Surrogate-model predictions:

Formula; Space group; Case; Functional; Work function [eV]
CaPbP; P4/nmm; (101) surface; ML-r2SCAN meta-GGA; 3.70
Bi2ZnMg(100) surface; P4/nmm, no. 129; -; ML-r²SCAN+rVV10; 4.17
UNi2Si2; I4/mmm; (112) surface; ML-r2SCAN meta-GGA; 4.11
SnSc2Te(001) surface; I41/amd, no. 141; -; ML-r²SCAN+rVV10; 4.17
Mn2Co4Pt3; Pmma; (001) surface; ML-r2SCAN meta-GGA; 4.79
Dy14Cr7GeAsIr8(110) surface; Fm-3m, no. 225; -; ML-r2SCAN meta-GGA; 3.30
Al2TaSi(112) surface; I4/mmm, no. 139; -; ML-r2SCAN meta-GGA; 4.35
WHf2C3(10-12) surface; P-3m1, no. 164; -; ML-r2SCAN meta-GGA; 3.45
Sn5InPt3(100) surface; C2/c, no. 15; -; ML-DFT (PBEsol); 4.52
AlAu(111) surface; C2/m, no. 12; -; ML-r2SCAN meta-GGA; 4.48
V6ScY(100) surface; F-43m, no. 216; -; ML-r2SCAN meta-GGA; 3.30
Cu2MgGe2(100) surface; I4/mmm, no. 139; -; ML-r2SCAN meta-GGA; 4.51